## cubic Ni4AgIn in F-43m, no. 216
ML-r²SCAN results
absorptive part of the interband relative permittivity at 0.75 eV: 48